Estimated by a model fitted to DFT

tetragonal SrTiO3, vacancy of O next to interstitial N | surrogate HSE06 | binding energy evaluated at mid-gap: 0.39 eV
Si2N2O (Cmc21), Si monovacancy immediately neighbouring a single Lu atom replacing Si | ML-HSE06 | binding energy of the -1 complex: 1.79 eV
wurtzite AlN, Al on N's site next to Fe on Al's site | surrogate HSE06 | binding energy (Fermi level at the valence band's top): 1.21 eV
monoclinic HfO2, P_Hf-Ta_Hf complex | estimated HSE06 | binding energy (positive if they attract) (Fermi level at mid-gap): 0.19 eV
2H-MoS2 (P63/mmc), Re substituting for Mo adjacent to substitutional F on the S site | ML-estimated HSE06 | binding energy for E_F pinned at the valence band's top: -0.64 eV
diamond (C), Ge_C-Ti_C pair | ML-estimated HSE06 | binding energy (positive if they attract) (Ge_C(0) + Ti_C(-1) → Ge_C–Ti_C(-1)): -1.2 eV
Si, interstitial nitrogen next to interstitial vanadium | surrogate HSE06 | binding energy (positive if they attract) (Fermi level at mid-gap): 2.13 eV
HfZrO4 (Pc), nearest-neighbor pair of interstitial manganese and substitutional lithium on the zirconium sublattice, an ordered alloy | estimated HSE06 | defect-pair binding energy for Li_Zr(-1) + Mn_i(+4) → Li_Zr–Mn_i(+3): 3.37 eV
alpha-Al2O3, Be_Al-Sr_Al pair | estimated HSE06 | neutral complex dissociation energy: 1.43 eV
wurtzite BeO, V_Be-N_i complex | ML-estimated HSE06 | charge-conserving binding energy for v_Be(-2) + N_i(+1) → v_Be–N_i(-1): 3.83 eV
zinc-blende InP (F-43m), As on In's site next to interstitial vanadium (V, which isn't a vacancy) | ML-HSE06 | binding energy (positive if they attract) (As_In(0) + vanadium_i(+1) → As_In–vanadium_i(+1)): 1.09 eV
zinc-blende GaAs (F-43m), S-on-As substitution and one Cd atom in place of a host Ga atom on neighbouring sites | ML-HSE06 | binding energy at E_F = mid-gap: 0.65 eV
beta-Ga2O3, As on O's site next to Sn on Ga's site | estimated HSE06 | fixed-charge binding energy (q = +2): -0.4 eV
cubic Y2O3 (Ia-3), complex of Al substituting for Y and a Li_Y substitution | estimated HSE06 | energy gain upon Al_Y(0) + Li_Y(0) → Al_Y–Li_Y(0): 1.22 eV
rhombohedral LaAlO3, nearest-neighbor pair of a Ga_La substitution and cadmium on the lanthanum site | ML-estimated HSE06 | binding energy of the -3 complex: 0 eV
α-gallium(III) nitride, boron-for-gallium substitution complexed with vanadium in an interstitial position | estimated HSE06 hybrid DFT | pairing energy (B(Ga)[0] + vanadium(i)[+2] -> (B(Ga)-vanadium(i))[+2], energy cost of separating the pair): 1.22 eV
bulk hexagonal BN, Ag_B substitution paired with N substituting for B | ML-HSE06 | charge-neutral pair binding energy: 3.04 eV
rutile SnO2 (P42/mnm), Cl-on-O substitution with a single W atom replacing Sn as its nearest neighbour | estimated HSE06 | neutral binding energy: 0.3 eV
2H-WS2 (P63/mmc), Mn atom occupying a W site next to a Mn atom at an interstitial site | surrogate HSE06 | binding energy (positive if they attract) (Fermi level at mid-gap): 1.12 eV
4H-SiC, Y on Si's site next to interstitial F | ML-estimated HSE06 | complex binding energy for total charge +1: 1.39 eV
zinc-blende AlAs (F-43m), C_As substitutional defect in the first coordination shell of the Ge_Al substitutional defect | surrogate HSE06 | reaction energy gain for C_As(-1) + Ge_Al(+1) → C_As–Ge_Al(0): 0.48 eV
α-quartz SiO2, C_Si-Lu_Si pair | estimated HSE06 | binding energy (positive if they attract) (C_Si(0) + Lu_Si(-1) → C_Si–Lu_Si(-1)): 1.01 eV
germanium, tin atom occupying a germanium site next to an extra, interstitial nitrogen atom | estimated HSE06 | energy gain upon Sn_Ge(0) + N_i(+1) → Sn_Ge–N_i(+1): 0.22 eV
bixbyite In2O3, H at an interstitial site in the first coordination shell of substitutional Na on the In site | ML-HSE06 | charge-neutral pair binding energy: 2.88 eV
zinc-blende SiGe (F-43m), one F atom in an interstitial position and the In_Si substitutional defect on neighbouring sites, an ordered alloy | ML-predicted HSE06 | binding energy of the neutral pair: 1.17 eV
2H-WSe2, single As atom replacing Se in the first coordination shell of an extra Be atom between lattice sites | ML-estimated HSE06 | binding energy (positive if they attract) (between neutral defects): 1.76 eV
cubic scandium oxide (Ia-3, no. 206), interstitial vanadium next to interstitial Cu | ML-HSE | pair binding energy for (Cu(i)-vanadium(i))^{+2} formed from Cu(i)^{+1} + vanadium(i)^{+1} (positive means attraction): 0.24 eV
β-Si3N4, As in place of one Si atom next to Be on the Si site | ML-predicted HSE06 | stabilization energy of the pair in As_Si(+1) + Be_Si(-2) → As_Si–Be_Si(-1): 1.44 eV
monoclinic ZrO2, Ca_Zr substitution paired with a K atom occupying a Zr site | ML-predicted HSE06 | binding energy (positive if they attract) (between neutral defects): 1.45 eV
InGaZnO4 (P2/m), Al on the Zn site paired with Be on the Ga site, an ordered alloy | ML-estimated HSE06 | binding energy (positive if they attract) (Al_Zn(+1) + Be_Ga(-1) → Al_Zn–Be_Ga(0)): 0.43 eV
litharge-type SnO, one K atom in place of a host Sn atom next to substitutional Sr on the Sn site | surrogate HSE06 | complex binding energy for total charge 0: 0.23 eV
ceria (CeO2) (Fm-3m), Zn_Ce-V_O pair | surrogate HSE06 | stabilization energy of the pair in Zn_Ce(-2) + v_O(0) → Zn_Ce–v_O(-2): 0.72 eV